| formula | method | remark | barrier height Φ_Bn [eV] |
|---|---|---|---|
| I41md NbP(001) on P-3m1 BaMg2Bi2(0001) | ML-r²SCAN+rVV10 with HSE06 band edges | this method failed a lab check | 0.2 |
| fcc Al(111) deposited on tetragonal Ag2BaGeS4(001) | ML-r²SCAN+rVV10 with HSE06 band edges | this method failed a lab check | 0.7 |
| fcc Cu(110) deposited on cubic BaF2(110) | ML-r²SCAN+rVV10 with HSE06 band edges | this method failed a lab check | 2.9 |
| rhombohedral Sb(0001) deposited on hexagonal BN(0001) | ML-r²SCAN+rVV10 with HSE06 band edges | this method failed a lab check | 2.9 |
| 1T'-MoTe2(001) deposited on monoclinic HfSe3(001) | ML-r²SCAN+rVV10 with HSE06 band edges | this method failed a lab check | 0.3 |
| hexagonal Zr(0001) deposited on hexagonal BeO(10-10) | ML-r²SCAN+rVV10 with HSE06 band edges | this method failed a lab check | 4.5 |
| cubic LiZn(100) deposited on TiO2(101) (P42/mnm) | ML-r²SCAN+rVV10 with HSE06 band edges | this method failed a lab check | 0.4 |
| MAX-phase Ti2GaN(0001) deposited on ilmenite-type CaSnO3(0001) | ML-r²SCAN+rVV10 with HSE06 band edges | this method failed a lab check | -0.1 |